According to ML-r2SCAN+rVV10, Ag2ScAlTe4 (Pmn21) (remark: without LO-TO splitting) has a top zone-centre optical mode of 319 cm^-1. At the ML-r2SCANh level, Ba2Ca3O5 (P-3m1) (remark: without LO-TO splitting) shows a top zone-centre optical mode of 500 cm^-1. According to ML-r2SCAN, Cu2SSeTeZr (C2/m, no. 12) (remark: without LO-TO splitting) has a top zone-centre optical mode of 327 cm^-1. At the ML-r2SCAN level, ZrCrAs (P-62m) (remark: without LO-TO splitting) shows a top zone-centre optical mode of 290 cm^-1.